Neural-network predictions for real and hypothetical materials (not simulated directly)

## CaBa2B2C2O10 [P2_1]
ML-HSE06 hybrid DFT results
high-frequency relative permittivity: 2.69

## CuSrGe2O6 [C2/c]
ML-r²SCAN and HSE06 results
high-frequency relative permittivity: 3.33

## double perovskite TaInCa2O6
ML-r2SCAN meta-GGA results
r2SCAN high-frequency relative permittivity: 4.14

## Tl2P2S3O3 [Pbcm]
ML-r2SCAN meta-GGA results
r2SCAN high-frequency relative permittivity: 4.22

## double perovskite OsScBa2O6
ML-PBEsol+U results
high-frequency relative permittivity: 6.60

## AlScMg4B2O10 [P-1]
ML-r2SCAN meta-GGA results
high-frequency relative permittivity: 3.08

## Ti2Ca3GeO9 [P-1]
ML-HSE06 hybrid DFT results
high-frequency relative permittivity: 4.49

## V2Sr2O7 [P2_1/c]
ML-HSE06 hybrid DFT results
high-frequency relative permittivity: 3.19